These calculated values have been blurred a little, so none is exact

Compound & Symmetry & System & Functional & Remark & Result \\
\hline
zircon-type hafnium orthosilicate & - & pair made of a Si-on-Hf antisite and an O vacancy (Si$_{Hf}$–V$_{O}$) & approximate HSE06 & - & transition level above valence band (+2/0) 3.59 eV \\
monoclinic hafnia & - & pair made of a Sr dopant on a Hf site and a Sr dopant on a Hf site (Sr$_{Hf}$–Sr$_{Hf}$) & approximate HSE06 & the host may rearrange around Sr_Hf–Sr_Hf(+1); a lower state of Sr_Hf–Sr_Hf(+1) may be missing; the host may rearrange around Sr_Hf–Sr_Hf(0) & transition level above valence band (+1/0) 1.1 eV \\
ordered Hf$_{0.5}$Zr$_{0.5}$O$_{2}$ & No. 7 & pair made of an Al dopant on a Hf site and a Sc dopant on a Hf site (Al$_{Hf}$–Sc$_{Hf}$), ordered alloy structure & approximate HSE06 & the host may rearrange around Al_Hf–Sc_Hf(+1); the host may rearrange around Al_Hf–Sc_Hf(0) & transition level above valence band (+1/0) 0.46 eV \\
monoclinic ZrO2 & P21/c & Si on Zr's site next to interstitial F & approximate HSE06 & Si_Zr–F_i(+1) can rearrange into a lower defect; Si_Zr–F_i can rearrange into a lower defect; the host may rearrange around Si_Zr–F_i(+1); the host may rearrange around Si_Zr–F_i(+2) & transition level above valence band (+2/+1) 0.32 eV \\